{"formula": "AgCaRbBr4", "sg": "P1, triclinic", "xc": "ML-r²SCAN+rVV10", "mean electron mass [electron masses]": 0.42}
{"formula": "ZrNa2K2Se4", "sg": "C2/m, monoclinic", "xc": "ML-DFT-r2SCAN", "mean electron mass [electron masses]": 0.70}